Neural-network predictions for possibly hypothetical materials (not simulated directly)

## C2H4O (P21/c)
ML-HSE06, on the structure from r2SCAN+U results
ε_inf: 2.30

## CaBe4Al2SiP6 (P-42m)
ML-DFT (r2SCAN) results
r2SCAN-calculated ε_inf: 9.6

## BaAl4Se7 (C2/m)
ML-DFT (r2SCAN) results
ε_inf: 5.17

## antimony(V) oxide (Cc)
ML-hybrid DFT (HSE06) results
ε_inf: 3.89

## K12LaY2V3Se18 (Cmcm)
ML-DFT (r2SCAN) results
ε_inf: 4.65

## strontium orthotitanate (Pbam)
ML-hybrid DFT (HSE06) results
ε_inf: 3.99

## La2NI3 (Cmme)
ML-DFT (r2SCAN) results
ε_inf: 5.05

## VPPb2BrClO6 (Pnma)
ML-hybrid DFT (HSE06) results
ε_inf: 4.08

## MgSbNbO6 (P-31c)
ML-DFT (r2SCAN) results
ε_inf: 4.19

## scandium tellurate (Cm)
ML-r2SCANh results
ε_inf: 3.86

## Sr2GeAs4 (I-42d)
ML-HSE06, on the structure from r2SCAN+rVV10 results
high-frequency dielectric constant (HSE06): 10.5

## barium oxide (Pa-3)
ML-DFT (r2SCAN) results
r2SCAN-calculated ε_inf: 4.09

## Sc2O2(CO3) (Cmcm)
ML-DFT (r2SCAN) results
r2SCAN-calculated ε_inf: 3.66

## Lu2CoNi2F12 (C2/m)
ML-hybrid DFT (HSE06) results
ε_inf: 2.26

## TlPb2LaSnSe4S (P63mc)
ML-hybrid DFT (HSE06) results
ε_inf: 10.7

## Ca3Zn3Ge7O20 (Cmme)
ML-DFT (r2SCAN) results
r2SCAN-calculated ε_inf: 3.27